Estimates, from a fitted model

Each compound, then its ML-estimated photoelectric work function [eV]
GaCu: 4.5
YNb2Ni10: 4.6
MnB6: 4.8